About these data: all values are estimated by a machine-learned model of the named method and are neither calculated nor measured. Some random noise has been added.

Within the ML-r2SCAN+rVV10 approximation, the impurity-modified work of separation for RuO2(110) (rutile structure) coated with Pt(111), with 6.4 atoms/nm² of Cr at the boundary (remark: this method has passed no lab check, and failed one on pairs that react) takes the value 2.26 J/m2.
In ML-r2SCAN+rVV10, the relaxed adhesion energy (work per area to split the interface, minimized over which surface keeps the impurity) associated with a film of Cr(110) on scheelite-type PbWO4(101) with a sheet density of 6.5e14 H atoms per cm² at the interface (remark: this method failed a lab check: a work of adhesion's change between two substrates) is 0.8 J/m2.
The ML-HSE06 neutral complex binding energy for a defect pair in GaN with one C atom in place of a host Ga atom next to a single In atom replacing Ga is 0.82 eV.
The entry for the Nb(110)-on-Ru-ended caesium chloride-type RuSi(111) interface carrying Cl at 1.00 monolayer coverage (remark: this method has passed no lab check, and failed one on pairs that react) records the ML-r2SCAN+rVV10 relaxed interfacial work of separation as about 0.7 J/m².
The ML-r2SCAN interface segregation energy (referenced to the dopant inside the semiconductor, negative if the best interface site attracts it) for an extra C atom between lattice sites at the plane of contact between amorphous Al2Hf2O7 and Si(001) (remark: an idealized interface; a learned potential made the glass) is -0.4 eV.
In the case of the Al_Ge substitutional defect adjacent to Al substituting for Ge in SiGe (F-43m), the neutral complex binding energy from ML-HSE06 is about 0.5 eV.
According to ML-r2SCAN, the bulk-to-interface transfer energy (dopant energy at the best interface site minus that in the semiconductor) for Zn at an interstitial site at the interface that Si(001) forms with amorphous Sc0.6La0.4O1.5 (remark: an idealized interface; a learned potential made the glass) equals about -2.4 eV.
Modelling an extra Na atom between lattice sites at the junction of LaB6 and Si(111) (remark: an idealized interface) with ML-r2SCAN, one finds that the interface segregation energy (lowest-energy interface site minus semiconductor bulk site) is -0.3 eV.
Here the segregation energy (negative when the best interface site is more stable than a site inside the semiconductor) for W at an interstitial site at the interface between TiGe2 and SiGe(001) (remark: an idealized interface) is given by ML-r2SCAN as -2.4 eV.
Property: binding energy (energy released when two neutral defects form a neutral pair); system: a complex of the P-on-O substitution and interstitial H at nearest-neighbour separation in SnO2; ML-HSE06 value: about 1.7 eV.
Method: ML-HSE06; property: binding energy (drop in energy from two distant neutral defects to one neutral pair); structure: one Ru atom in an interstitial position taken up by a single P vacancy in GaP (F-43m); value: 3.2 eV.
Question: For Te on the Ge sublattice at the interface of Ge(001) with an overlayer of Pt2Ga3 (relaxed from COD 7221119) (remark: an idealized interface), what is the interfacial segregation energy (energy at the preferred interface site, taking the semiconductor interior as zero) in ML-r2SCAN? Answer: about -2.29 eV.
For Au(111) bonded to rutile-type RuO2(101) with Mg impurities at 7.2e14 cm⁻² in between (remark: this method has passed no lab check, and failed one on pairs that react), the relaxed work of separation at the ML-r2SCAN+rVV10 level of theory is about 1.7 J/m².
The binding energy (drop in energy from two distant neutral defects to one neutral pair) for the Ta-on-Si substitution immediately neighbouring the Fe interstitial in Si (Fd-3m), according to ML-HSE06, is 1.6 eV.
For the dopant segregation energy (positive if the dopant prefers the semiconductor interior to every interface site) for the Hf_i defect at the interface between Nb3Pt and Si(001) (remark: an idealized interface), the ML-r2SCAN value is about -3.2 eV.
Q: What is the ML-HSE06 defect-pair binding energy for the nearest-neighbour configuration of Ni occupying one Si site and Zr substituting for Ge in SiGe (F-43m) (remark: all defects neutral)? A: 1.99 eV.
